Crystal	Method	Remark	Formation energy [eV/atom]
Se52Si21As17Te10 glass	ML-r2SCAN+rVV10	a learned potential made the glass	-0.2
amorphous Fe85P11Mo1B3	ML-r2SCAN	a learned potential made the glass	0.0
amorphous Fe56Co26Ta18	ML-r2SCAN	a learned potential made the glass	0.1
CaO-B2O3-Na2O-Al2O3 glass (22.6 mol% B2O3, 14.3 mol% Al2O3 and 13.5 mol% Na2O, balance CaO)	ML-r2SCAN+rVV10	a learned potential made the glass	-2.9
Co80Ni11Zr9 glass	ML-r2SCAN	a learned potential made the glass	0.0
ZrO2-In2O3-SiO2 glass (24.1 mol% SiO2 and 14.9 mol% In2O3, balance ZrO2)	ML-r2SCAN+rVV10	a learned potential made the glass	-3.1
Te79As21 glass	ML-r2SCAN+rVV10	a learned potential made the glass	0.1
amorphous Ti82Sc18 oxide	ML-r2SCAN+rVV10	a learned potential made the glass	-3.4
Al2O3-SiO2-Na2O glass (41.8 mol% Al2O3 and 7.5 mol% Na2O, balance SiO2)	ML-r2SCAN+rVV10	a learned potential made the glass	-3.1
Al0.62Si0.38O0.93N0.5 glass	ML-r2SCAN+rVV10	a learned potential made the glass	-2.4
Lu2O3-BaO glass (49.6 mol% BaO, balance Lu2O3)	ML-r2SCAN+rVV10	a learned potential made the glass	-3.5
amorphous In58Zn24Se18 oxide	ML-r2SCAN+rVV10	a learned potential made the glass	-1.7
Nb2O5-TiO2-PbO glass (32.6 mol% TiO2 and 19.3 mol% PbO, balance Nb2O5)	ML-r2SCAN+rVV10	a learned potential made the glass	-2.8
Si0.31C0.35H0.34 glass (2.068 g/cm3)	ML-r2SCAN+rVV10	a learned potential made the glass	0.0
Y2O3-doped TiO2 glass (4.2 mol% Y2O3)	ML-r2SCAN+rVV10	a learned potential made the glass	-3.4
amorphous Al63Fe16Mo7W14	ML-r2SCAN	a learned potential made the glass	0.0
Si0.67B0.33O0.94N0.6 glass	ML-r2SCAN+rVV10	a learned potential made the glass	-2.0
Ca67Se18Sb15 glass	ML-r2SCAN+rVV10	a learned potential made the glass	-0.9
Co45Fe37Hf18 glass	ML-r2SCAN	a learned potential made the glass	0.0
Si0.32C0.14N0.33H0.21 glass (2.278 g/cm3)	ML-r2SCAN+rVV10	a learned potential made the glass	-0.6
C0.85H0.15 glass (2.665 g/cm3)	ML-r2SCAN+rVV10	a learned potential made the glass	0.5
amorphous Al59Ni41 oxide	ML-r2SCAN+rVV10	a learned potential made the glass	-2.7
La0.85Al0.08Y0.07O1.5 glass	ML-r2SCAN+rVV10	a learned potential made the glass	-3.7
Bi2O3-GeO2-TiO2 glass (37.8 mol% TiO2 and 22 mol% Bi2O3, balance GeO2)	ML-r2SCAN+rVV10	a learned potential made the glass	-2.1
Si0.62N0.28H0.1 glass (2.377 g/cm3)	ML-r2SCAN+rVV10	a learned potential made the glass	-0.4
amorphous Al60Sr26B14 oxynitride with 60% N	ML-r2SCAN+rVV10	a learned potential made the glass	-2.0
amorphous Al90Zr10 oxynitride with 50% N	ML-r2SCAN+rVV10	a learned potential made the glass	-2.3
CaO-SiO2-BaO glass (35 mol% SiO2 and 15 mol% BaO, balance CaO)	ML-r2SCAN+rVV10	a learned potential made the glass	-3.2
Bi2O3/Nb2O5-doped ZrO2 glass (18.4 mol% Bi2O3 and 4.3 mol% Nb2O5)	ML-r2SCAN+rVV10	a learned potential made the glass	-3.0
Al2O3-HfO2-SiO2 glass (21.3 mol% HfO2 and 14.8 mol% SiO2, balance Al2O3)	ML-r2SCAN+rVV10	a learned potential made the glass	-3.3
Ni86Ti14 glass	ML-r2SCAN	a learned potential made the glass	-0.1
amorphous Si36Ca27La28C9 oxynitride with 31% N	ML-r2SCAN+rVV10	a learned potential made the glass	-2.7